Rough figures, taken from calculations and perturbed at random

{"formula": "4H-CSi", "case": "(S_C + V_C) complex", "xc": "approximate HSE", "remark": "S_C–v_C(+4) may not be converged", "E_b for S_C•• + V_C•• ⇌ (S_C–V_C)•••• (> 0 is attractive) [eV]": -1.24}
{"formula": "ferroelectric orthorhombic HfO2", "case": "(Sc_Hf + Si_Hf) complex", "xc": "approximate HSE", "E_b for Sc_Hf′ + Si_Hf′ ⇌ (Sc_Hf–Si_Hf)′′ (> 0 is attractive) [eV]": 0.25}